ML-estimated direct gap of Ba0.56Sr0.44TiS3 (Pm-3m) is 0.72 electron volts at RT.